Machine-learning estimates, not calculations

Crystal; Case; Theory; Remark; E_CBM - E(+/0) [eV]
4H-SiC; antimony–selenium defect pair (SbSi–SeC); ML-estimated hybrid DFT (HSE06); shallow levels aren't counted; 0.12